Machine-learning estimates, not calculations

When a complex of N on the Si site and Se on the Si site in 4H-SiC in P63mc is calculated with ML-estimated HSE06 (remark: shallow levels aren't counted), the ε(0/-1) above the valence band maximum is 2.7 eV.
We ran ML-HSE06 on N occupying one O site adjacent to the La-on-Ce substitution in fluorite CeO2 and found that its binding energy of the neutral pair is 1.45 eV.
We ran ML-estimated HSE06 on Cr at an interstitial site and the Li_i defect on neighbouring sites in wurtzite GaN and found that its complex binding energy with E_F at the valence band's top is -1.13 eV.
When calcium on the hafnium site paired with a phosphorus atom occupying a hafnium site in monoclinic HfO2 is calculated with ML-predicted HSE06, the binding energy evaluated at the conduction band's bottom is -0.79 eV.
When the C interstitial in charge state -2 in ZnO (wurtzite) is calculated with surrogate HSE06, the activation energy for migration is 1.57 eV.
We ran ML-r2SCAN on interstitial Mn diffusion in AlN in P63mc (wurtzite, charge +1) and found that its migration energy is 2.61 eV.
When the Li_i defect in the first coordination shell of Na substituting for La in hexagonal La2O3 is calculated with ML-predicted HSE06, the stabilization energy of the pair in Na_La(-2) + Li_i(+1) → Na_La–Li_i(-1) is 0.75 eV.
When the Nb_Zr-Zr_O complex in m-ZrO2 is calculated with ML-estimated HSE06, the binding energy (positive if they attract) (Nb_Zr(-1) + Zr_O(-2) → Nb_Zr–Zr_O(-3)) is 0.97 eV.